Estimates, from a fitted model

For each compound: ML-estimated band gap [eV]; ML-estimated incompressibility [gigapascals]; ML-estimated volume per atom [Å³]; ML-estimated thermal conductivity k [W/mK]
Na2CdTe2O6 | 3.89 42.5 15.44 1.2
Al0.9In0.1N | 4.96 193 10.90 19
Sb3S2ClO11 | 4.30 31.7 15.21 1.8
ON2C2S2 | 3.00 8.9 17.13 2.4
CuGa0.85Y0.15Te2 | 1.19 47.5 27.2 2.5
PbHf0.6Mn0.4O3 | 2.29 128 13.13 1.6
Ga0.35In1.65Se3 | 1.95 34.7 27.7 1.0
Zn3AlGdS6 | 3.29 63 20.4 1.4
Ti3As2SO12 | 3.09 57 13.01 2.0
CsSbP2S6 | 2.85 17.3 26.4 0.8
NbAgS2O7 | 3.01 36.9 13.74 1.4
InTl3Se3 | 1.13 20.1 29.5 0.36
BiSb0.92As0.08TeSe2 | 0.26 43.5 29.1 0.61
FeGeN2 | 1.58 184 11.30 20
B12Al0.2S0.8 | 2.35 170 8.12 31
Zn0.5Be0.5Sb | 0.68 62 21.7 5.6
Ga6Se7 | 2.10 37.7 24.4 8
CuMnGe2O6 [C2/c] | 2.53 96 11.59 4.2
ZnRb4Br6 [R-3c] | 5.47 13.0 35.6 0.55
CdSbSe1.6Te0.4I [C2/m] | 1.56 27.8 29.5 0.49
PH6ClO5 | 7.26 20.5 10.61 1.3
Mn0.195Mg0.455Ge1.07Bi1.99Te5 | 0.33 36.2 30.4 0.70
AgGa2LiO4 | 2.97 126 11.33 4.5
LiBaAsSe3 [Pnma] | 1.85 28.1 27.1 0.78
PdIBr3 | 1.25 15.7 30.6 1.0
Bi2Ag3AlO6 | 2.32 84 14.84 1.2
Ce8Sb1.96Bi0.04S15 | 1.95 60 24.7 0.9
LiSbS2O8 | 4.78 28.0 13.19 1.7
Lu0.13Pr0.87VO4 | 3.35 113 14.44 5.8
Ag3KS2 | 1.29 40.9 22.2 0.47
Sr0.92Zn0.08Te | 3.14 37.5 35.8 2.2
WSe1.27Te0.73 | 1.29 46.7 22.3 13